Ga₃RuSr (space group I4mm)
functional: ML-r2SCAN
maximum plasma frequency: 4.56 eV